Machine-learning estimates, not calculations

| Crystal | Functional | Remark | Work of separation (WoS) [J m-2] |
|---|---|---|---|
| Pm-3m ErMg(110)/Fddd BaAu2P4(001) | surrogate r2SCAN+rVV10 | this method failed a lab check: work of separation | 2.6 |